Surrogate-model predictions

Q: What does ML-r2SCAN+rVV10 give for fcc Co (100) grown on hexagonal ScB2 (0001)?
A: The work of separation is 5.41 J/m².

Q: What does ML-r2SCAN+rVV10 give for trigonal SiTe2 (0001) grown on monoclinic NbTe2 (20-1)?
A: The work of separation is 0.36 J/m².

Task: estimate the ML-r2SCAN+rVV10 result for P42/mnm ZnF2(110) on P42/mnm CoF2(100).
Answer: work of separation 0.76 J/m²

Q: What does ML-r2SCAN+rVV10 give for hexagonal InGaO3 (10-12) grown on rhombohedral YOF (0001)?
A: The work of separation is 1.13 J/m².

Task: estimate the ML-r2SCAN+rVV10 result for hexagonal ScB2 (0001) grown on L12 ScRh3 (110).
Answer: work of separation 5.33 J/m²

Task: estimate the ML-r2SCAN+rVV10 result for perovskite YScO3 (100) grown on half-Heusler ThNiSn (110).
Answer: work of separation 1.38 J/m²

Task: estimate the ML-r2SCAN+rVV10 result for fcc Cu (110) grown on cubic Ni3Ge (110).
Answer: work of separation 4.94 J/m²

Q: What does ML-r2SCAN+rVV10 give for R-3m KHoS2(10-14) on Fm-3m K2O(111)?
A: The work of separation is 0.57 J/m².

Task: estimate the ML-r2SCAN+rVV10 result for rhombohedral Ni3C (01-12) grown on hexagonal C (0001).
Answer: work of separation 1.08 J/m²

Q: What does ML-r2SCAN+rVV10 give for Immm RbO(011) on P21/c HfO2(11-1)?
A: The work of separation is 0.4 J/m².

Q: What does ML-r2SCAN+rVV10 give for cubic TiIr3 (100) grown on CsCl-type NdCd (111)?
A: The work of separation is 4.05 J/m².

Task: estimate the ML-r2SCAN+rVV10 result for antifluorite K2S (110) grown on perovskite YCrO3 (100).
Answer: work of separation 1.26 J/m²

Q: What does ML-r2SCAN+rVV10 give for rock-salt MgO (100) grown on orthorhombic SrN6 (001)?
A: The work of separation is 0.49 J/m².

Task: estimate the ML-r2SCAN+rVV10 result for orthorhombic BaPd (010) grown on tetragonal RbAlF4 (001) (remark: this method failed a lab check: work of separation).
Answer: work of separation 0.16 J/m²

Task: estimate the ML-r2SCAN+rVV10 result for cubic ZrB12 (110) grown on orthorhombic Ru2Si (100).
Answer: work of separation 4.9 J/m²

Task: estimate the ML-r2SCAN+rVV10 result for orthorhombic Cu2GeTe3 (101) grown on B20 PdGa (111).
Answer: work of separation 2.03 J/m²

Q: What does ML-r2SCAN+rVV10 give for CsCl-type YbIn (100) grown on triclinic Fe3Al2Si3 (001) (remark: this method failed a lab check: work of separation)?
A: The work of separation is 2.66 J/m².

Q: What does ML-r2SCAN+rVV10 give for Fm-3m PrH2(111) on P63/mmc PtSn(10-10)?
A: The work of separation is 1.44 J/m².

Task: estimate the ML-r2SCAN+rVV10 result for Fm-3m Rh(100) on Pm-3m LaPd3(110).
Answer: work of separation 3.73 J/m²

Task: estimate the ML-r2SCAN+rVV10 result for cubic Sr3SnO (100) grown on D03 LaMg3 (100).
Answer: work of separation 1.5 J/m²

Task: estimate the ML-r2SCAN+rVV10 result for Fd-3m YNi2(111) on P63/mmc Ti2AlN(0001).
Answer: work of separation 3.57 J/m²

Task: estimate the ML-r2SCAN+rVV10 result for C40 NbGe2 (10-10) grown on tetragonal Ba2Nb5O9 (001).
Answer: work of separation 1.69 J/m²

Task: estimate the ML-r2SCAN+rVV10 result for tetragonal V8N (110) grown on cubic GaSb (110) (remark: this method failed a lab check: work of separation).
Answer: work of separation 2.78 J/m²

Task: estimate the ML-r2SCAN+rVV10 result for cubic Li3Sb (100) grown on cubic RbCaF3 (100).
Answer: work of separation 1.12 J/m²